A fitted model's guesses for known or invented materials (not calculations)

We ran ML-r2SCAN with HSE06 band edges on As_{S} in Ag1 Al1 S2 (I-42d) (in the growth environment that most promotes this defect) (remark: further charges may be stable) and found that its formation energy with Fermi level in mid gap is 1.1 eV.
When Os₃Ti on amorphous ZrO₂ is calculated with ML-r2SCAN (remark: a learned potential made the glass), the unrelaxed work of separation is 3.2 J/m².
We ran ML-HSE06 on La3 O14 Ti4 Y1 (R-3m) and found that its electronic permittivity is 5.0.
We ran ML-RPBE on the (010) surface of BaAcCo4Si2Ni2 (Cm) and found that its adsorption energy of H by RPBE is -0.7 eV.
We ran ML-r2SCAN+rVV10 on a-Ge₀.₇₁Sc₀.₁₂Ta₀.₁La₀.₀₇O₁.₉₅ (remark: a learned potential made the glass) and found that its density is 4.6 g/cm³.
When Ba_{Zn} in Ba2 S4 Se1 Zn3 (I-4m2) (in the growth environment that most promotes this defect) is calculated with ML-r2SCAN with HSE06 band edges (remark: further charges may be stable), the formation energy with Fermi level in mid gap is 2.3 eV.
When Cr2RuC (R3m) is calculated with ML-r2SCAN, the plasma frequency is 3.5 eV.
We ran ML-r2SCAN on V_{Lu}× in Lu2 O7 Pd2 (Fd-3m) (lutetium-rich environment) and found that its formation energy is 13.3 eV.